Surrogate-model predictions for known or invented materials

ML-r²SCAN+rVV10 with HSE06 band edges predicts that ML HfS2 supported on Al(111) (remark: this method failed a lab check) has an n-type barrier height of 0.3 eV.